| formula | symmetry | case | method | remark | transition level above valence band (0/-1) [eV] |
|---|---|---|---|---|---|
| Cs2HgSnS4 | C2/m, No. 12 | Li dopant on a Sn site | ML-r2SCAN+rVV10 with HSE06 band edges | further charges may be stable | 1.41 |